1. SrMg2O3 (001) in Pmm2, No. 25, from the bulk band edges: ML-HSE06 ionisation energy 5.17 eV
2. amorphous Nb65Mo29Si6 oxynitride with 23% N: ML-r2SCAN+rVV10 (remark: a learned potential made the glass) Young's modulus 95 GPa
3. O4Ga13 in C2/m, No. 12, gallium hopping between interstitial positions, path: the easiest: ML-r2SCAN on a learned potential's paths migration energy ΔE_m 0.46 eV
4. LiFe(HPO3)2 in I-42d, No. 122, neutral oxygen vacancy, oxygen-rich environment: ML-r2SCAN+U formation energy E_f 4.17 eV
5. Cu2GaBS4 in I-4, No. 82, magnesium-on-gallium substitution, in the growth limit that most favours this defect: ML-r2SCAN with HSE06 band edges (remark: further charges may be stable) midgap formation energy -0.24 eV
6. rhombohedral alumina(0001) with a γ′-Cu3Al(001) overlayer: ML-r2SCAN+rVV10 with HSE06 band edges (remark: this method failed a lab check) n-type Schottky barrier height 4.33 eV
7. barium zirconate–lead titanate heterointerface, pseudomorphic on GdScO3(001): an ML model of a dielectric-dependent hybrid with spin–orbit coupling (remark: this method failed a lab check) conduction band offset (PbTiO3 relative to BaZrO3) -1.42 eV
8. Tc16Mg7PdO48 in Fmmm: ML-r2SCANh E_form -1.84 eV atom⁻¹
9. Ac2CdGe3 in Pm-3, No. 200: ML-r²SCAN predicted energy gap 0.00 eV
10. Ti2Ni7 (0001) in P-31m, No. 162: ML-RPBE H adsorption energy (RPBE) -0.61 eV
11. K2LiSi4As5Te2 in Cmc21, neutral Te vacancy, Te-rich: ML-r²SCAN formation energy E_f 1.75 eV
12. MnNb3 in Imm2, No. 44: ML-r²SCAN plasma frequency ω_p 4.29 eV